Estimates for ideal, clean interfaces

Formula & Theory & Remark & Interfacial work of separation [J m⁻²] \\
\hline
Fm-3m TiC(100) on Pnnm RuAs2(101) & ML-estimated r2SCAN+rVV10 & this method failed a lab check: work of separation & 2.69 \\
AgI (110) covered by Au (111) & ML-estimated r2SCAN+rVV10 & this method failed a lab check: work of separation & 0.81 \\
Pm-3m ErMg(110) on I-43d Sc4C3(110) & ML-estimated r2SCAN+rVV10 & this method failed a lab check: work of separation & 2.57 \\
I41md NbP(101) on P63/mmc BaAgP(11-20) & ML-estimated r2SCAN+rVV10 & this method failed a lab check: work of separation & 1.74 \\
HfGe$_2$ (001) covered by Ni$_2$Si (001) & ML-estimated r2SCAN+rVV10 & - & 3.27 \\
MgBr$_2$ (0001) covered by Ti$_5$Se$_4$ (110) & ML-estimated r2SCAN+rVV10 & this method failed a lab check: work of separation & 0.29 \\
BiTi$_8$O$_7$ (010) covered by α-W (111) & ML-estimated r2SCAN+rVV10 & - & 3.29 \\
cubic ZrO$_2$ (110) covered by tetragonal MoO$_2$ (001) & ML-estimated r2SCAN+rVV10 & this method failed a lab check: work of separation & 1.61 \\